These calculated values have been blurred a little, so none is exact

GeO2 (P3121), F on the O site paired with a O vacancy in charge state +3, α-quartz; approximate r2SCAN (remark: The guest and the vacancy have formal charges of one sign, so they may repel, and be kept together only by the definition; In r2SCAN a form with the empty site further from the guest, or the host further rearranged, lies up to 0.2 eV below the lowest compact form); diffusion barrier (along [0 0 1]): 2.04 eV
GaN, Si substituting Ga and migrating via a Ga vacancy with charge -2, wurtzite; approximate HSE06; migration barrier (within the (0 0 1) plane): 3.74 eV